Predictions of a model fitted to DFT for materials that may not exist (not calculations)

Within ML-DFT-r2SCAN, Sr2RuIrGe2 [Ibam] is found to have an imaginary relative permittivity (2nk) at 633 nm of 13.7.
Ce₃Zn₃In₄Ga [I4/mmm] was studied in ML-DFT-r2SCAN, where its imaginary relative permittivity (2nk) at 633 nm equals 23.8.
NiSi₄Sb₄ [P1] was studied in ML-DFT-r2SCAN, where its imaginary relative permittivity (2nk) at 633 nm equals 21.1.
Within ML-r²SCAN+rVV10, Y₄GeAsS₂ [P2/m] is found to have an imaginary relative permittivity (2nk) at 633 nm of 7.5.
CaHf₂Ga₉ [P4/mmm] was studied in ML-DFT-r2SCAN, where its imaginary relative permittivity (2nk) at 633 nm equals 30.5.
Within ML-DFT-r2SCAN, Ti₄VAg₂IrO₂ [P3m1] is found to have an imaginary relative permittivity (2nk) at 633 nm of 22.0.
Within ML-DFT-r2SCAN, Mg₂ZrTaCu₂Rh₂ [Cm] is found to have an imaginary relative permittivity (2nk) at 633 nm of 18.4.
Within ML-DFT-r2SCAN, Pd₃Cu₇ [R-3m] is found to have an imaginary relative permittivity (2nk) at 633 nm of 15.7.
Within ML-DFT-r2SCAN, Y₂Hg₂Te [P-6m2] is found to have an imaginary relative permittivity (2nk) at 633 nm of 12.9.
Within ML-DFT-r2SCAN, NbVIr₂ [I4mm] is found to have an imaginary relative permittivity (2nk) at 633 nm of 32.6.
Within ML-DFT-r2SCAN, Dy₄PbSb₃ [Pm-3m] is found to have an imaginary relative permittivity (2nk) at 633 nm of 10.1.
Y27Mg12Fe2Ru3 [R-3m] was studied in ML-DFT-r2SCAN, where its imaginary relative permittivity (2nk) at 633 nm equals 15.5.
Within ML-DFT-r2SCAN, CaAu₈Ga₂ [C2/m] is found to have an imaginary relative permittivity (2nk) at 633 nm of 20.4.
Within ML-DFT-r2SCAN, Sr13Zn12InGa7 [P1] is found to have an imaginary relative permittivity (2nk) at 633 nm of 17.4.
Y₃Ag₅Al₆ [Immm] was studied in ML-DFT-r2SCAN, where its imaginary relative permittivity (2nk) at 633 nm equals 18.6.
Sr₇Sb₃O₂ [I4/mmm] was studied in ML-DFT-r2SCAN, where its imaginary relative permittivity (2nk) at 633 nm equals 0.4.
YNi₂Si₂ [P4/nmm] was studied in ML-DFT-r2SCAN, where its imaginary relative permittivity (2nk) at 633 nm equals 12.0.
TiReMn [P-62m] was studied in ML-DFT-r2SCAN, where its imaginary relative permittivity (2nk) at 633 nm equals 33.0.
Within ML-DFT-r2SCAN, CaRuAs₂ [P4/nmm] is found to have an imaginary relative permittivity (2nk) at 633 nm of 15.0.
Within ML-DFT-r2SCAN, YPd₆Bi [Cmmm] is found to have an imaginary relative permittivity (2nk) at 633 nm of 22.4.
Within ML-DFT-r2SCAN, Y₃Ir₂Ga₃ [P-62m] is found to have an imaginary relative permittivity (2nk) at 633 nm of 16.9.
Within ML-DFT-r2SCAN, D019 Ni₃Al is found to have an imaginary relative permittivity (2nk) at 633 nm of 23.2.
ZnPtGe₂ [Pmc2₁] was studied in ML-DFT-r2SCAN, where its imaginary relative permittivity (2nk) at 633 nm equals 26.1.
Within ML-DFT-r2SCAN, LaMg₃Ag₂ [P4/mmm] is found to have an imaginary relative permittivity (2nk) at 633 nm of 15.1.